Properties predicted by machine learning for possibly hypothetical materials (not simulated directly)

When VCr4Ge in C2/m is calculated with ML-r2SCAN, the electrical resistivity times electron MFP is 22.8 ×10⁻¹⁶ Ω m².

We ran ML-r2SCAN on LaMg₂Pt₆ in P6/mmm, #191 and found that its electrical resistivity times electron MFP is 16.1 ×10⁻¹⁶ Ω m².

When Hf₇US₈ in P4̄m2, #115 is calculated with ML-r²SCAN+rVV10, the electrical resistivity times electron MFP is 24.7 ×10⁻¹⁶ Ω m².

When Ir₁₀Se₁₃ in C2/m, #12 is calculated with ML-r²SCAN+U, the electrical resistivity times electron MFP is 59.3 ×10⁻¹⁶ Ω m².

When ordered SrIn₁.₅Al₀.₅Sn₂ in P4̄m2, #115 is calculated with ML-r2SCAN, the electrical resistivity times electron MFP is 19.1 ×10⁻¹⁶ Ω m².

We ran ML-r2SCAN on ScRh₂PtB in P4/mmm, #123 and found that its electrical resistivity times electron MFP is 192 ×10⁻¹⁶ Ω m².

We ran ML-r2SCAN on CaLa₁₂In₃ in P4/mmm, #123 and found that its electrical resistivity times electron MFP is 22.2 ×10⁻¹⁶ Ω m².

We ran ML-r2SCAN on La₇Y in P6̄m2, #187 and found that its electrical resistivity times electron MFP is 22.5 ×10⁻¹⁶ Ω m².